Values estimated by a neural network for materials that may not exist

## Fm-3m NaCl(100) on P42/mnm TiO2(101), fit 3
ML-r2SCAN+rVV10 with HSE06 band edges results
VBO (NaCl − TiO2): -0.82 eV

## P31c Si3N4(10-10) on F-43m CdSe(100)
ML-r2SCAN+rVV10 with HSE06 band edges results
VBO (Si3N4 − CdSe): -0.96 eV